In0.9375Al0.0625As0.875Sb0.125/ZnSe0.5Te0.5 on ZnTe(001) by ML-HSE06 with spin–orbit coupling (remark: this method failed a lab check) → conduction band offset (ZnSe0.5Te0.5 relative to In0.9375Al0.0625As0.875Sb0.125) 1.00 eV
NbCu2TlSe4 (Ama2, #40), Ho-for-Cu substitution by ML-DD-RSH-CAM (remark: further charges may be stable; 4f levels left out) → acceptor level (−1/0) above Ev 2.12 eV